Surrogate-model predictions for real and hypothetical materials.

Formula & Space group & Case & Theory & Remark & Result \\
\hline
In$_2$SnO$_5$ & Pnma, #62 & Ga dopant on an O site (GaO), in the growth that favours it most & ML-r2SCAN with HSE06 band edges & further charges may be stable & formation energy for E$_F$ in the middle of the band gap -0.02 eV \\
Ba$_4$Cu$_2$Sc$_2$O$_9$ & Fmmm, #69 & - & ML-r2SCAN+U & - & bulk elastic modulus 101 GPa \\
Ni$_4$MnTc$_2$Sb$_4$TeO$_{26}$ & P3, #143 & - & ML-r2SCAN+U+rVV10 & - & elastic shear modulus 58 GPa \\
NaSr$_3$RuO$_6$ & R-3c, #167 & - & ML-r2SCAN & - & clamped-ion permittivity ε$_∞$ computed with the r2SCAN functional 4.56 \\